Estimated by a model fitted to DFT

Q: What does ML-predicted r2SCAN+rVV10 give for P-3m1 SrMg2Sb2(10-11) on R-3c TeO3(0001)?
A: The work of separation is 3.43 J/m².

Task: estimate the ML-predicted r2SCAN+rVV10 result for the rhombohedral SrZrN2(10-14)/tetragonal AgYTe2(100) interface.
Answer: work of separation 0.51 J/m²

Q: What does ML-predicted r2SCAN+rVV10 give for the TaN(11-20) (P-6m2)/fcc Al(111) interface?
A: The work of separation is 3.33 J/m².

Q: What does ML-predicted r2SCAN+rVV10 give for P-3m1 MgBe2N2(0001) on I41/amd YPO4(110)?
A: The work of separation is 0.92 J/m².

Task: estimate the ML-predicted r2SCAN+rVV10 result for the tetragonal InGaAs2(100) [zincblende (110)]/orthorhombic Sc2Te3(001) interface.
Answer: work of separation 0.98 J/m²

Q: What does ML-predicted r2SCAN+rVV10 give for Fm-3m TiN(100) on Pnnm OsP2(001) (remark: this method failed a lab check: work of separation)?
A: The work of separation is 1.94 J/m².

Task: estimate the ML-predicted r2SCAN+rVV10 result for the cubic ScAs(100)/rhombohedral Ti5Al2C3(0001) interface.
Answer: work of separation 3.16 J/m²

Task: estimate the ML-predicted r2SCAN+rVV10 result for the bcc Ta(110)/cubic C(111) interface (remark: this method failed a lab check: work of separation).
Answer: work of separation 6.13 J/m²

Q: What does ML-predicted r2SCAN+rVV10 give for Pm-3m NbIr3(111) on P42/mnm CoF2(101) (remark: this method failed a lab check: work of separation)?
A: The work of separation is 1.61 J/m².

Task: estimate the ML-predicted r2SCAN+rVV10 result for Al3Sc(111)/NaTaO3(120) (remark: this method failed a lab check: a work of adhesion's change between two substrates).
Answer: work of separation 1.1 J/m²

Task: estimate the ML-predicted r2SCAN+rVV10 result for R-3 ZnGeO3(0001) on F-43m ZnTe(111)B.
Answer: work of separation 0.79 J/m²

Task: estimate the ML-predicted r2SCAN+rVV10 result for the hexagonal SrP(10-10)/cubic BaSnO3(110) interface.
Answer: work of separation 2.04 J/m²